# Neural-network predictions for possibly hypothetical materials

MnV4O12 (C2) was studied in ML-r²SCAN+U, where its shear modulus equals 28.0 GPa. Within ML-r²SCAN, Ta3Cr3Si2B (P-62m) is found to have a formation energy of -0.44 eV per atom.